1. Y2CuIrGa2N2 [P-4m2]: ML-DFT-r2SCAN elastic constant C<sub>66</sub> 69.7 GPa
2. MnTi<sub>3</sub>C<sub>2</sub>N<sub>2</sub> [P3m1]: ML-DFT-r2SCAN real permittivity ε′ at 633 nm 3.2